Sr2Pb5Cu2S8 [Cccm], Ca on Cu's site by ML-DD-RSH-CAM (remark: further charges may be stable) => E(-1/0) - E_VBM 1.7 eV
Hf5Ga3/Ga2AsP(110) Schottky junction by ML-DFT-r2SCAN => interfacial energy 0.1 J m-2
P-3m1 Tm2O2S(0001) on P42/mnm MgF2(100), fit 3 by ML-r2SCAN+rVV10 (remark: this method failed a lab check) => ideal work of separation (W_sep) 1.0 J m-2
amorphous SiMgON (38.7 at.% Si, 5.3 at.% Mg, 2.8 at.% O and 53.2 at.% N) by ML-r2SCAN+rVV10 (remark: a learned potential made the glass) => material density 3.0 g/cm3
Co2AlB4 (001) [Imm2, no. 44] by ML-DFT-r2SCAN => surface energy 1.9 J m-2
Sr2Si [Fm-3m, no. 225], temperature: 300 by ML-DFT-r2SCAN => average lattice thermal conductivity κL at 300 K without isotope scattering (Boltzmann transport equation, r2SCAN) 5 W m⁻¹ K⁻¹
Ba3Se2Te (01-12) [P-3m1, no. 164] by ML-r2SCAN+rVV10 => surface energy 0.4 J m-2
amorphous Hf48Al25Sr19Ge8 oxide by ML-DFT-r2SCAN (remark: a learned potential made the glass) => static dielectric constant 14
K4TiSnO6 [P2_1/m, no. 11] by ML-r2SCAN+U => formation enthalpy -2.2 eV atom⁻¹
TiP/ZnO(000-1) Schottky junction by ML-DFT-r2SCAN => interfacial energy -1.6 J m-2
CaTi2O4 [Cmcm, no. 63], for T = 300 K by ML-r2SCAN+U => lattice contribution to thermal conductivity in the isotopically pure limit 13 W m⁻¹ K⁻¹
MnZrO3 (11-26) [R3c, no. 161] by ML-DFT-r2SCAN => surface energy 1.5 J m-2
AlAs0.3125Sb0.6875/In0.5Ga0.5As0.25P0.3125Sb0.4375 interface on InP(001) by ML-HSE06 + SOC (remark: this method failed a lab check) => electron barrier from AlAs0.3125Sb0.6875 into In0.5Ga0.5As0.25P0.3125Sb0.4375 -0.5 eV
Mg3Sc3Ga9Pd7 (10-14) [R3m, no. 160] by ML-DFT-r2SCAN => surface energy 1.2 J m-2
Ba5MgCoSi2Ir3 (102) [Pmc2_1, no. 26] by ML-DFT-r2SCAN => surface energy 0.6 J m-2
CdSe/AlP0.25Sb0.75 interface on GaAs(001) by ML-HSE06 + SOC (remark: this method failed a lab check) => hole barrier from CdSe into AlP0.25Sb0.75 -1.1 eV
Pnma MoO3(100)/Pnma GeSe(100) heterostructure by ML-r2SCAN+rVV10 with HSE06 band edges => hole barrier from MoO3 into GeSe -2.7 eV
C12H14N4O6Zn [P-1] by ML-r2SCAN+rVV10 => formation enthalpy -0.4 eV atom⁻¹
amorphous Ge-Te-Se-Si (24 at.% Te, 14 at.% Se and 8 at.% Si, balance Ge) by ML-DFT-HSE06 (remark: a learned potential made the glass) => estimated E_gap (excl. tail states) 1.4 eV
Li3PaSn2Te6 [C2/m], (201) surface by ML-DFT-r2SCAN => ionization potential (IP) 4.7 eV
RhSi/InAlAs2(110) Schottky junction by ML-DFT-r2SCAN => interfacial energy 1.2 J m-2
amorphous Al-Se-Zn (31 at.% Se and 29 at.% Zn, balance Al) by ML-r2SCAN with HSE06's shift (remark: a learned potential made the glass; this method failed a lab check) => estimated Tauc gap energy ET 2.0 eV
Mg3Si9B36C [R3m] by ML-DFT-r2SCAN => effective mass of holes 1.0 m₀
Ca3Zn2Rh3 (131) [Cmcm, no. 63] by ML-RPBE => RPBE-calculated nitrogen adsorption energy ΔE_N* -0.2 eV
Cd3Te2Se (22-1) [Cc, no. 9] by ML-r2SCAN+rVV10 => surface energy 0.4 J m-2
F-43m BeS(110)/Fm-3m SrF2(111) heterostructure by ML-r2SCAN+rVV10 with HSE06 band edges => hole barrier from BeS into SrF2 4.2 eV
Ca2MgWO6 [P2_1/c, no. 14], Tb substituting for Mg (Tb_Mg), growth conditions giving the lowest defect formation energy by ML-r2SCAN with HSE06 band edges (remark: further charges may be stable) => energy of defect formation with the Fermi level at the gap centre -0.5 eV
LiLa9Ir6Pt3 (110) [Cm, no. 8] by an ML model of the study of adsorption in HSE06+D4 (starting from r2SCAN's structures) => COOH adsorption energy (HSE06+D4) -2.5 eV
Zr2TiPt4Sb4 [I-42m, no. 121] by ML-DFT-r2SCAN => high-frequency relative permittivity 17
MgF2 [Pbcn], O on F's site by ML-DFT-HSE06 (remark: further charges may be stable) => E(0/+1) - E_VBM 1.7 eV
A15 Nb, dilute-limit Mn incorporation by ML-DFT-r2SCAN => enthalpy of dissolution of the solute from its elemental form 0.1 eV
MnTeS4 [P2/m, no. 10], v_Te migration, path: the easiest by ML-r2SCAN+rVV10 on a learned potential's paths => Em 1.3 eV